Rough figures, taken from calculations and perturbed at random

zinc-blende boron nitride (space group No. 216), carbon–vacancy pair moving on the nitrogen sublattice, neutral by approximate r²SCAN -> 3D migration barrier 7.14 eV
ZnTe (space group F-43m), P migration by the vacancy mechanism, zinc-blende, on Te's site, paired with a vacancy of Te, charge -1 by approximate r²SCAN -> 3D migration barrier 2.7 eV
Mo (space group Im-3m), Au migration by the vacancy mechanism, bcc, on Mo's site, paired with a vacancy of Mo by approximate r²SCAN -> 3D migration barrier 1.73 eV
diamond-cubic carbon (space group No. 227), manganese hopping between interstitial positions, +1 charge state by approximate r²SCAN -> 3D migration barrier 1.92 eV